Estimates for ideal, clean interfaces

hexagonal Dy (0001) on tetragonal Zr2Si (211) was studied in ML-predicted r2SCAN+rVV10, where its work per unit area to separate the interface into two free surfaces equals 2.67 J m-2. I41md TaAs(101) on P4/mmm CoPt(001) was studied in ML-predicted r2SCAN+rVV10, where its work per unit area to separate the interface into two free surfaces equals 4.44 J m-2. Within ML-predicted r2SCAN+rVV10, Pm-3m YAg(110) on Fm-3m Pt(100) is found to have a work per unit area to separate the interface into two free surfaces of 4.59 J m-2. Within ML-predicted r2SCAN+rVV10, an Au (111)/Ti-terminated Ti2GaC (0001) stack (remark: this method has passed no lab check, and failed one on pairs that react) is found to have a reversible work per unit area to separate the interface into two free surfaces of 4.23 J m-2. Within ML-predicted r2SCAN+rVV10, I-42d CuAlSe2(101) on P63/mmc AgAlO2(10-10) is found to have a work per unit area to separate the interface into two free surfaces of 1.05 J m-2. an Al3Sc (111)/TaN-terminated tungsten carbide-structured TaN (10−11) stack was studied in ML-predicted r2SCAN+rVV10 (remark: this method has passed no lab check, and failed one on pairs that react), where its reversible work per unit area to separate the interface into two free surfaces equals 3.04 J m-2. Within ML-predicted r2SCAN+rVV10, a TiAl (101)/Nb-terminated Nb2AlC (0001) stack (remark: this method has passed no lab check, and failed one on pairs that react) is found to have a reversible work per unit area to separate the interface into two free surfaces of 4.4 J m-2. bcc V (110) on pyrochlore Lu2Sn2O7 (110) was studied in ML-predicted r2SCAN+rVV10 (remark: this method failed a lab check: work of separation), where its work per unit area to separate the interface into two free surfaces equals 2.6 J m-2. a Rh (001)/VN (110) stack was studied in ML-predicted r2SCAN+rVV10 (remark: this method has passed no lab check, and failed one on pairs that react), where its reversible work per unit area to separate the interface into two free surfaces equals 4.1 J m-2. Pnma Ni2Ge(100) on Fd-3m LuRh2(110) was studied in ML-predicted r2SCAN+rVV10, where its work per unit area to separate the interface into two free surfaces equals 3.46 J m-2. Within ML-predicted r2SCAN+rVV10, fcc Au (111) on tetragonal Nb5Ge3 (101) is found to have a work per unit area to separate the interface into two free surfaces of 3.01 J m-2. Fm-3m KCl(110) on I41/amd HfSiO4(100) was studied in ML-predicted r2SCAN+rVV10, where its work per unit area to separate the interface into two free surfaces equals 0.78 J m-2.